cobalt disilicide/cadmium sulfide (10-10) metal-semiconductor junction by ML-r2SCAN meta-GGA → specific interface energy γi 1.63 J/m2